Estimated by a model fitted to DFT

formula	space group	system	theory	remark	result
B4 ZnO	-	In on Zn's site next to interstitial Mn	ML-estimated HSE06	-	fixed-charge binding energy for In_Zn(+1) + Mn_i(+3) → In_Zn–Mn_i(+4) -1.59 eV
zinc-blende InP	F-43m	interstitial Cl next to interstitial H	surrogate HSE06	shallow levels aren't counted	energy of the +2/0 transition above the valence band top 0.4 eV
zinc-blende GaAs	-	Cd_Ga-Mn_Ga pair	surrogate HSE06	-	pair binding energy for a Fermi level at mid-gap -0.22 eV
HfZrO4	Pc	nearest-neighbour pair of a single Ge atom replacing Hf and the V_O defect, an ordered alloy	estimated HSE06	shallow levels aren't counted	+2/0 level below the conduction band minimum 2.13 eV
SiO2	P3221	Ga(i)(-1), α-quartz	ML-r2SCAN	-	migration enthalpy 0.69 eV
monoclinic HfO2	-	La_Hf-Re_Hf complex	ML-HSE06	shallow levels aren't counted	energy of the 0/-1 transition above the valence band top 3.92 eV
wurtzite AlN	-	nearest-neighbor pair of a Sn_Al substitution and a S_N substitution	ML-HSE06	-	binding energy (positive if they attract) (S_N(0) + Sn_Al(-1) → S_N–Sn_Al(-1)) 1 eV
wurtzite GaN	-	Na_Ga-C_i pair	ML-HSE06	-	stabilization energy of the pair in Na_Ga(-1) + C_i(+2) → Na_Ga–C_i(+1) 2.49 eV
Cu2O	Pn-3m	sulfur migration by the interstitial mechanism, cuprite, charge 0	surrogate r2SCAN	-	migration barrier 0.5 eV
anatase TiO2	-	complex of Sc in place of one Ti atom and a Sn atom occupying a Ti site	estimated HSE06	shallow levels aren't counted	ε(+1/0) referenced to the valence band edge 0.77 eV
germanium	-	Mg replacing a Ge atom paired with an extra, interstitial C atom	estimated HSE06	-	binding energy of the pair in charge state -1 1.21 eV
bulk 2H-WS2	-	Cu_i defect paired with Mn at an interstitial site at nearest-neighbour distance	ML-estimated HSE06	-	binding energy of the complex formed via Cu_i(+1) + Mn_i(+1) → Cu_i–Mn_i(+2) 0.03 eV
tetragonal SrTiO3	-	1NN complex of one Fe atom in place of a host Ti atom with a single Zr atom replacing Ti	surrogate HSE06	-	association energy for Fe_Ti(-2) + Zr_Ti(0) → Fe_Ti–Zr_Ti(-2) -0.08 eV
SiC	F-43m	-1 state of C-site Nb with an adjacent C vacancy, 3C	ML-predicted r2SCAN	-	hopping barrier for long-range diffusion 4.65 eV
beta-Ga2O3	C2/m	P on the O sublattice with the Li_i defect as its nearest neighbour	ML-estimated HSE06	-	binding energy (positive if they attract) (Fermi level at the conduction band's bottom) 0.56 eV
h-BN	P63/mmc	Na on B's site next to interstitial vanadium (V, which isn't a vacancy)	ML-HSE06 hybrid DFT	-	binding energy (positive = bound) for Fermi energy at the valence band edge 2.6 eV
m-ZrO2	-	Nb on the Zr sublattice paired with Ta occupying one Zr site at nearest-neighbour distance	surrogate HSE06	shallow levels aren't counted	(+1/0) level measured from the valence band maximum 4.23 eV
bixbyite Y2O3	-	substitutional Mn on the Y sublattice diffusing with a Y vacancy with charge -4	estimated HSE06	-	energy barrier for diffusion (excluding formation) 2.28 eV
bixbyite In2O3	Ia-3	one Zn atom in place of a host In atom as a nearest neighbour of S on the O sublattice	ML-predicted HSE06	-	binding energy of the pair in charge state +3 2.93 eV
InGaZnO4	P2/m	Be replacing an In atom paired with an extra, interstitial F atom, an ordered alloy	ML-estimated HSE06	shallow levels aren't counted	energy of the -1/-2 transition above the valence band top 1.85 eV
bixbyite Sc2O3	-	P_Sc-Zr_Sc complex	surrogate HSE06	shallow levels aren't counted	ε(+3/+1) − E_V 3.63 eV
sapphire (Al2O3)	-	Se at a site normally held by O paired with an extra O atom between lattice sites at nearest-neighbour distance	ML-predicted HSE06	-	fixed-charge binding energy for Se_O(0) + O_i(-2) → Se_O–O_i(-2) 0.48 eV
diamond cubic Si	Fd-3m	nearest-neighbor pair of a zinc atom occupying a silicon site and potassium at a silicon site	surrogate HSE06	shallow levels aren't counted	CBM-referenced depth of ε(+1/0) 0.68 eV
hafnon, HfSiO4	-	Au_i, q = +2	ML-predicted r2SCAN	-	migration enthalpy 0.52 eV
orthorhombic Si2N2O	-	Y_Si-V_O pair	surrogate HSE06	-	pair binding energy for a Fermi level at mid-gap 1.2 eV
zinc-blende SiGe	-	phosphorus replacing a silicon atom next to an extra, interstitial nitrogen atom, an ordered alloy	ML-predicted HSE06	-	binding energy (positive if they attract) (Fermi level at the valence band's top) 0.08 eV
zinc-blende GaP	F-43m	Ga monovacancy with the Ga vacancy as its nearest neighbour	surrogate HSE06	-	binding energy (positive if they attract) (v_Ga(-1) + v_Ga(0) → v_Ga–v_Ga(-1)) 1.15 eV
zircon, ZrSiO4	-	Al_Si-Fe_Zr pair	ML-HSE06	shallow levels aren't counted	-1/-2 level relative to the VBM 1.87 eV
beta-Si3N4	-	O interstitial paired with a Si atom at an interstitial site	surrogate HSE06	-	association energy for O_i(-2) + Si_i(+2) → O_i–Si_i(0) 4.21 eV